# A fitted model's guesses for real and hypothetical materials (not first-principles results)

Mg3Ge2 in Pnma was studied in ML-r2SCAN meta-GGA, where its Debye temperature equals 364 K.